Estimates from a network trained on simulations for real and hypothetical materials.

Calculations on the Hf(0001)/CaF$_2$(110) interface with ML-r2SCAN+rVV10 with HSE06 band edges yield an electron injection barrier of 2.8 eV.
With ML-r2SCAN+rVV10 with HSE06 band edges, we obtain for the Ir(001)/corundum-structured Ga$_2$O$_3$(11−20) interface an electron injection barrier of 1.2 eV.
Calculations on the Ta(110)/YAlO$_3$(001) interface with ML-r2SCAN+rVV10 with HSE06 band edges yield an electron injection barrier of 2.9 eV.
Calculations on the Pb(001)/Y$_2$Si$_2$O$_7$(110) interface with ML-r2SCAN+rVV10 with HSE06 band edges yield an electron injection barrier of 2.6 eV.
With ML-r2SCAN+rVV10 with HSE06 band edges, we obtain for Cd(0001) on NaTaO3(120) (orthorhombic perovskite structure) an electron injection barrier of -0.1 eV.
With ML-r2SCAN+rVV10 with HSE06 band edges, we obtain for the AgMg(110)/corundum-structured Al$_2$O$_3$(0001) interface an electron injection barrier of 3.6 eV.
Calculations on the Ru(0001)/SrF$_2$(111) interface with ML-r2SCAN+rVV10 with HSE06 band edges yield an electron injection barrier of 3.5 eV.
Calculations on the Ru(0001)/YOF(0001) interface with ML-r2SCAN+rVV10 with HSE06 band edges yield an electron injection barrier of 3.1 eV.
With ML-r2SCAN+rVV10 with HSE06 band edges, we obtain for the Zn(0001)/MgGa$_2$O$_4$(001) interface an electron injection barrier of 1.4 eV.
Calculations on the Fe(110)/Al$_2$SiO$_5$(001) interface with ML-r2SCAN+rVV10 with HSE06 band edges yield an electron injection barrier of 3.4 eV.
Calculations on Pd(111) on CaZrO3(001) (orthorhombic perovskite structure) with ML-r2SCAN+rVV10 with HSE06 band edges yield an electron injection barrier of 2.5 eV.
With ML-r2SCAN+rVV10 with HSE06 band edges, we obtain for the Zn(0001)/La$_2$SiO$_5$(−101) interface an electron injection barrier of 2.7 eV.
Calculations on the CuAu(101)/YTaO$_4$(010) interface with ML-r2SCAN+rVV10 with HSE06 band edges yield an electron injection barrier of 1.5 eV.
With ML-r2SCAN+rVV10 with HSE06 band edges, we obtain for the Pb(111)/LiYF$_4$(112) interface an electron injection barrier of 3.7 eV.
With ML-r2SCAN+rVV10 with HSE06 band edges, we obtain for the Os(0001)/YTaO$_4$(−111) interface an electron injection barrier of 2.1 eV.
With ML-r2SCAN+rVV10 with HSE06 band edges, we obtain for Sb(0001) on La2O3(0001) (A-type sesquioxide structure) an electron injection barrier of 3.1 eV.